Estimated by a model fitted to DFT

| Crystal | Space group | Case | Theory | Result |
|---|---|---|---|---|
| ZB GaAs | - | Si$_{\mathrm{As}}$-Ca$_{\mathrm{Ga}}$ pair | ML-estimated hybrid DFT (HSE06) | E$_{bind}$ (> 0 is attractive) for Fermi energy at the valence band edge 0.14 eV |
| monoclinic HfO$_{2}$ | P2$_{1}$/c, No. 14 | La$_{\mathrm{Hf}}$-Ba$_{\mathrm{Hf}}$ pair | ML-predicted hybrid DFT (HSE06) | E$_{bind}$ (> 0 is attractive) for Ba$_{\mathrm{Hf}}^{0}$ + La$_{\mathrm{Hf}}^{1-}$ ⇌ (Ba$_{\mathrm{Hf}}$–La$_{\mathrm{Hf}}$)$^{1-}$ 0.5 eV |
| diamond cubic Si | - | Cu$_{\mathrm{i}}$-Au$_{\mathrm{Si}}$ pair | estimated hybrid DFT (HSE06) | E$_{bind}$ (> 0 is attractive) for Fermi energy at the conduction band edge 1.16 eV |